compound	space group	functional	smallest principal value of unscreened ħω_p [eV]
orthorhombic Al2In8Sn7Au	No. 36	ML-r²SCAN	3.75
La8Ru2Zn	C2/m	ML-r²SCAN	2.06